CaIn2CrF6 (Pmmn), at 300 K by ML-r2SCAN+U → lattice thermal conductivity without isotope scattering 0.9 W/(m K)
Rb3BSb2 (C2/c), at 300 K by ML-r2SCAN+rVV10 → lattice thermal conductivity without isotope scattering 0.5 W/(m K)
CeMgI6 (P-31m), for T = 300 K by ML-r2SCAN+rVV10 → lattice thermal conductivity without isotope scattering 0.8 W/(m K)
SrAl6Te10 (P-1) by ML-r2SCAN+rVV10 → κL (avg., isotopically pure, 300 K, r2SCAN-BTE) 0.6 W/(m K)
BaSrCdSbP (Cmc21) by ML-r2SCAN+rVV10 → κL (avg., isotopically pure, 300 K, r2SCAN-BTE) 1.7 W/(m K)
AcPuU2RhO11 (P312), for T = 300 K by ML-r2SCAN+U → lattice thermal conductivity without isotope scattering 4 W/(m K)
Mg6Cd2TeO7 (I4/mmm) by ML-r²SCAN → κL (avg., isotopically pure, 300 K, r2SCAN-BTE) 5 W/(m K)
Th2Zn3InN7 (P-1), for T = 300 K by ML-r²SCAN → lattice thermal conductivity without isotope scattering 3 W/(m K)
NiSn(AsO4)2 (I-4m2), for T = 300 K by ML-r2SCAN+U → lattice thermal conductivity without isotope scattering 8 W/(m K)
PrNdY2O6 (C2) by ML-r²SCAN → κL (avg., isotopically pure, 300 K, r2SCAN-BTE) 8 W/(m K)
YMnSeO6 (P-31c), for T = 300 K by ML-r2SCAN+U → lattice thermal conductivity without isotope scattering 8 W/(m K)
Tl2CuZnYTe4 (R3m), temperature: 300 by ML-r²SCAN → κL (avg., isotopically pure, 300 K, r2SCAN-BTE) 0.6 W/(m K)
RbTh2(AsO4)3 (C2/c), for T = 300 K by ML-r²SCAN → lattice thermal conductivity without isotope scattering 1.7 W/(m K)
Sr3AmAlTe4O18 (I4mm), for T = 300 K by ML-r2SCAN+U → lattice thermal conductivity without isotope scattering 2.8 W/(m K)
CrNiSbMoO6 (R3c) by ML-r²SCAN → κL (avg., isotopically pure, 300 K, r2SCAN-BTE) 8 W/(m K)
Al8Mo5O23 (I-4), for T = 300 K by ML-r²SCAN → lattice thermal conductivity without isotope scattering 11 W/(m K)